Estimated by a model fitted to DFT

We ran ML-r2SCAN+rVV10 on orthorhombic RbO (011) covered by orthorhombic YFeO3 (001) and found that its work of separation is 0.48 J/m².

We ran ML-r2SCAN+rVV10 on cubic CaO (100) covered by orthorhombic Rh2O3 (100) and found that its work of separation is 1.29 J/m².